LaCrSe3 (space group Pnma, #62) was studied in ML-r²SCAN, where its highest spin moment in any atom-centred sphere equals 2.90 Bohr magnetons.